Estimated by a model fitted to DFT

| crystal | space group | case | theory | remark | result |
|---|---|---|---|---|---|
| CdTe | - | W in interstitial configuration carrying total charge +6, zinc-blende | ML-r2SCAN | - | migration barrier 1.72 eV |
| fluorite CaF2 | - | Be occupying one Ca site as a nearest neighbour of Cr at an interstitial site | ML-HSE06 | shallow levels aren't counted | +2/+1 level relative to the VBM 4.26 eV |
| 4H-SiC | - | 1NN complex of Ag substituting for C with Ga at a site normally held by Si | ML-estimated HSE06 | shallow levels aren't counted | transition level above valence band (+1/0) 0.93 eV |
| zinc-blende BAs | - | F on the As sublattice and one C atom in an interstitial position on neighbouring sites | estimated HSE06 | - | binding energy when E_F lies at mid-gap 2.5 eV |
| anatase TiO2 | I41/amd | vacancy of O next to interstitial vanadium (V, which isn't a vacancy) | ML-predicted HSE06 | - | binding energy (isolated defects minus complex) for Vac_O (q = +2) + vanadium_i (q = +1) → (Vac_O–vanadium_i) (q = +3) 0.13 eV |
| diamond (C) | - | interstitial Cl next to interstitial Co | ML-estimated HSE06 | - | binding energy when E_F lies at the conduction band's bottom 1.6 eV |
| α-quartz SiO2 | - | first-neighbour pair formed by the F-on-O substitution and a single Fe interstitial | ML-HSE06 | - | pair binding energy (F_O(0) + Fe_i(0) → F_O–Fe_i(0)) 1.59 eV |
| rhombohedral LaAlO3 | - | first-neighbour pair formed by Fe on the Al sublattice and the Sn-on-La substitution | ML-HSE06 | - | binding energy (Fermi level at the valence band's top) -0.04 eV |
| cubic AlAs | - | 1NN complex of a single Sc atom replacing Al with substitutional C on the As site | ML-predicted HSE06 | - | complex binding energy for total charge -1 0.18 eV |
| zinc-blende ZnS | - | substitutional As on the S site next to Na at an interstitial site | ML-predicted HSE06 | shallow levels aren't counted | energy of the +2/+1 transition above the valence band top 0.07 eV |
| GeO2 | - | W_i, q = +1, α-quartz | ML-estimated r2SCAN | - | hopping barrier for long-range diffusion 1.37 eV |
| Cu2O | Pn-3m | interstitial Ag atoms, q = +1, cuprite | ML-predicted HSE06 | - | migration barrier 0.28 eV |
| hexagonal La2O3 | - | Cl_i defect and the F_i defect side by side | ML-estimated HSE06 | shallow levels aren't counted | transition level above valence band (+1/0) 1.14 eV |
| wurtzite GaN | - | Cl occupying one N site with substitutional Ca on the Ga site as its nearest neighbour | ML-estimated HSE06 | - | binding energy for all-neutral constituents 3.71 eV |
| monoclinic ZrO2 | - | extra Cr atom between lattice sites and the Ge-on-Zr substitution side by side | ML-HSE06 | - | binding energy at E_F = the conduction band's bottom 0.29 eV |
| GaAs | - | W(i)^+2, zinc-blende | ML-estimated r2SCAN | - | long-range migration barrier 1.26 eV |
| alpha-Al2O3 | R-3c | Br_O-N_O complex | ML-HSE06 | - | binding energy (positive if they attract) (between neutral defects) 5.58 eV |
| Si-I | - | Mn at an interstitial site directly beside the C interstitial | ML-predicted HSE06 | - | binding energy (Fermi level at mid-gap) 2.13 eV |
| rock-salt MgO | - | Cl on O's site next to interstitial H | ML-predicted HSE06 | - | binding energy (positive if they attract) (between neutral defects) 3.16 eV |
| alpha-Ge | - | Ga at a site normally held by Ge directly beside the Au_Ge substitutional defect | ML-estimated HSE06 | - | complex binding energy with E_F at mid-gap 0.18 eV |
| Hf0.5Zr0.5O2 in hafnia's polar orthorhombic form, with Hf and Zr in alternate (001) planes | - | first-neighbour pair formed by S at a site normally held by O and Be on the Hf sublattice | ML-estimated HSE06 | - | stabilization energy of the pair in Be_Hf(0) + S_O(+4) → Be_Hf–S_O(+4) 5.57 eV |
| InGaZnO4 | P2/m | Be on Ga's site next to interstitial Be, an ordered alloy | estimated HSE06 | - | energy lowering upon pairing, Be_Ga(-1) + Be_i(+2) → Be_Ga–Be_i(+1) 1.58 eV |
| tungstenite (WS2) | P63/mmc | Nb on W's site next to interstitial Li | ML-HSE06 | - | complex binding energy for total charge 0 0.46 eV |
| bulk 2H-WSe2 | - | Sb in interstitial configuration with charge 0 | estimated r2SCAN | - | kinetic barrier to long-range diffusion 1.04 eV |
| zinc-blende InP | - | 1NN complex of Cr at an interstitial site with N at a site normally held by P | ML-predicted HSE06 | - | binding energy (positive if they attract) (N_P(0) + Cr_i(+1) → N_P–Cr_i(+1)) 0.26 eV |
| wurtzite BeO | - | F at an O site next to Sb in place of one Be atom | ML-estimated HSE06 | - | binding energy (positive if they attract) (Fermi level at the valence band's top) -2.16 eV |
| HfO2 | Pca21 | complex of a Fe_Hf substitution and a Cu_i interstitial | ML-HSE06 | shallow levels aren't counted | transition level above valence band (+1/0) 2.56 eV |
| zircon, ZrSiO4 | - | nearest-neighbour configuration of Nb on the Zr sublattice and a single Sn atom replacing Si | estimated HSE06 | - | fixed-charge binding energy for Nb_Zr(-1) + Sn_Si(0) → Nb_Zr–Sn_Si(-1) 0.37 eV |
| wurtzite AlN | - | P_Al substitution beside Li in place of one Al atom | ML-HSE06 | - | binding energy (positive if they attract) (Li_Al(-2) + P_Al(+2) → Li_Al–P_Al(0)) 2.38 eV |
| bulk hexagonal BN | - | As_B-B_N complex | ML-estimated HSE06 | - | binding energy with the Fermi level at the valence band's top 1.72 eV |
| β-Si3N4 | P63/m | complex of C at an interstitial site and one Zr atom in place of a host Si atom at nearest-neighbour separation | estimated HSE06 | - | binding energy of the -2 complex 1.48 eV |
| bixbyite In2O3 | - | +3 state of W atom at an interstitial site | surrogate r2SCAN | - | diffusion barrier 1.73 eV |